A fitted model's guesses for real and hypothetical materials (not simulated directly):

the InₓGa₁₋ₓP (x = 0.625)–GaAs₁₋ₓPₓ (x = 0.4375) heterointerface on In₀.₂₅Ga₀.₇₅As(110) was studied in ML-HSE06 + SOC (remark: this method failed a lab check), where its electron barrier from In₀.₆₂₅Ga₀.₃₇₅P into GaAs₀.₅₆₂₅P₀.₄₃₇₅ equals -0.04 eV. The point defect Vac_O⁰ in NbMg₂K₃O₆ in C2/m (O-rich) was studied in ML-HSE, where its E_form equals 6.50 eV. amorphous Si₈₈C₁₂ (mass density 2.444 g cm⁻³) was studied in ML-r2SCAN+rVV10 (remark: a learned potential made the glass), where its Young's modulus equals 135 GPa. Within ML-HSE, ZnNdSbO in P4/nmm (remark: 4f levels left out) is found to have a predicted energy band gap of 0.68 eV.